Ra$_3$CaF$_8$ (space group #139)
functional: ML-r2SCAN meta-GGA
electron density-of-states effective mass: 0.47 mₑ

Ca2GaF7 (space group P312)
functional: ML-r2SCAN meta-GGA
electron density-of-states effective mass: 0.63 mₑ

C$_{13}$H$_4$Se$_2$S$_5$ (space group #2)
functional: ML-r2SCAN+rVV10
electron density-of-states effective mass: 4.0 mₑ

C$_{14}$H$_{15}$YSe$_5$ (space group #1)
functional: ML-r2SCAN+rVV10
electron density-of-states effective mass: 4.0 mₑ